compound; symmetry; system; method; remark; ε(0/+1) − E_v [eV]
magnesium orthogermanate (Mg2GeO4); Imma; N_O; ML-DFT-HSE06; further charges may be stable; 1.24
Cu2Zr7O16; Fddd; H on O's site; ML-DFT-HSE06; further charges may be stable; 2.57
ferric oxide (Fe2O3); P-42_1c; Li_i; ML-r2SCAN with HSE06 band edges; further charges may be stable; 3.15
sodium erbium sulfide (NaErS2); R-3m; Mg_Na; ML-DFT-HSE06; "further charges may be stable; 4f levels left out"; 3.22
indium phosphate (InPO4); Cmcm; F_O; ML-r2SCAN with HSE06 band edges; further charges may be stable; 3.92
SrAgTeF; P4/nmm; Va_F; ML-DD-RSH-CAM; further charges may be stable; 1.90
lithium niobate (LiNbO3); R3c; H_i; ML-r2SCAN with HSE06 band edges; further charges may be stable; 4.36
chalcopyrite CaGeN2; -; Va_Ge; ML-r2SCAN with HSE06 band edges; further charges may be stable; 1.99
ordered Ga0.875Al0.125As; F-43m; C_Ga; ML-r2SCAN+rVV10 with HSE06 band edges; further charges may be stable; 1.04
spinel ZnSc2O4; -; Cl_O; ML-r2SCAN with HSE06 band edges; further charges may be stable; 4.81
TiSn3O8; Immm; V on Sn's site; ML-DFT-HSE06; further charges may be stable; 1.32
CuSrVO4; Cmcm; W on V's site; ML-DFT-HSE06; further charges may be stable; 1.79
Mg6SeS5; C2/m; Al_Mg; ML-r2SCAN with HSE06 band edges; further charges may be stable; 3.30
tin disulfide (SnS2); R-3m; Sb_Sn; ML-DFT-HSE06; further charges may be stable; 1.48
germanium dioxide (GeO2); Pbcn; Li_i; ML-DFT-HSE06; further charges may be stable; 4.00
zinc rhodium selenide (ZnRh2Se4); Fd-3m; Ni_Zn; ML-r2SCAN with HSE06 band edges; further charges may be stable; 0.29